Surrogate-model predictions

crystal, symmetry, case, method, remark, result
gallium oxide, C2/m, "migration of the Te interstitial, β-phase, doubly negative", surrogate HSE06, -, migration barrier 1 eV
o-hafnium oxide, Pca2_1, Si-for-Hf substitution paired with Li at an interstitial site, estimated HSE06, shallow levels aren't counted, transition level ε(+/-) measured from the VBM 4.83 eV
cubic indium oxide, -, Mo-for-In substitution paired with H at an interstitial site, ML-estimated HSE06, -, binding energy for (Mo_In-H_i) (q = +3) formed from Mo_In (q = +2) + H_i (q = +1) (isolated defects minus complex) -0.63 eV
wurtzite gallium nitride, P6_3mc, Na-for-Ga substitution paired with a Ga vacancy, surrogate HSE06, shallow levels aren't counted, transition level ε(0/-) measured from the VBM 1.35 eV
β-silicon nitride, -, Nb-for-Si substitution paired with a P-for-Si substitution, ML-HSE06, -, binding energy for neutral pair from neutral constituents (isolated defects minus complex) 1.84 eV
ZrO2, P42/nmc, "Fe migration by the interstitial mechanism, tetragonal, charge +1", estimated HSE06, -, migration barrier 1.93 eV
2H-WSe2, P63/mmc, Be on W's site next to a vacancy of W, surrogate HSE06, -, binding energy for (Be_W-V_W) (q = -2) formed from Be_W (q = -1) + V_W (q = -1) (isolated defects minus complex) 1.12 eV
C, Fd-3m, Sn on C's site next to interstitial Cu, surrogate HSE06, -, binding energy for (Sn_C-Cu_i) (q = 0) formed from Sn_C (q = 0) + Cu_i (q = 0) (isolated defects minus complex) 0.05 eV
α-quartz silica, -, Sn-for-Si substitution paired with K at an interstitial site, ML-predicted HSE06, -, "binding energy for p-type limit, EF = Ev (isolated defects minus complex) 0.22 eV"
3C-silicon carbide, -, C vacancy paired with Li at an interstitial site, ML-predicted HSE06, shallow levels aren't counted, transition level ε(2+/+) measured from the VBM 1.19 eV
alumina, C2/m, "migration of the W interstitial, θ-phase, net charge +4", ML-estimated r2SCAN, -, migration barrier 1.83 eV
ordered Hf0.5Zr0.5O2, Pc, "Ta-for-Hf substitution paired with a native Hf interstitial, chemically ordered alloy", ML-HSE06, -, binding energy for (Ta_Hf-Hf_i) (q = -3) formed from Ta_Hf (q = -1) + Hf_i (q = -2) (isolated defects minus complex) 1.79 eV
wurtzite aluminum nitride, P6_3mc, Cd-for-Al substitution paired with a Hf-for-Al substitution, estimated HSE06, -, binding energy for (Cd_Al-Hf_Al) (q = 0) formed from Cd_Al (q = -1) + Hf_Al (q = +1) (isolated defects minus complex) 0.63 eV
diamond-cubic germanium, Fd-3m, substitutional C atom paired with Cu at an interstitial site, surrogate HSE06, -, binding energy for neutral pair from neutral constituents (isolated defects minus complex) 0.03 eV
h-boron nitride, P6_3/mmc, As-for-N substitution paired with a Si-for-B substitution, ML-HSE06, shallow levels aren't counted, transition level ε(2+/+) measured from the VBM 0.05 eV
A-lanthanum oxide, -, Mg-for-La substitution paired with a Mg-for-La substitution, surrogate HSE06, -, binding energy for neutral pair from neutral constituents (isolated defects minus complex) 0.7 eV
wurtzite zinc oxide, -, Cl-for-O substitution paired with a Mg-for-Zn substitution, ML-predicted HSE06, -, binding energy for EF = Ev + Eg/2 (isolated defects minus complex) -0.11 eV
calcium fluoride, Fm-3m, "V_Ca-mediated Be_Ca diffusion, fluorite-type, doubly negative", ML-estimated r2SCAN, -, migration barrier 1.36 eV
GeO2, P3121, "B migration by the interstitial mechanism, α-quartz, charge +3", ML-r2SCAN, -, migration barrier 0.84 eV
zinc-blende gallium arsenide, -, Sr-for-Ga substitution paired with an As vacancy, ML-predicted HSE06, -, "binding energy for p-type limit, EF = Ev (isolated defects minus complex) 1.86 eV"
diamond cubic silicon, -, substitutional Bi atom paired with vanadium at an interstitial site, surrogate HSE06, -, "binding energy for p-type limit, EF = Ev (isolated defects minus complex) -0.58 eV"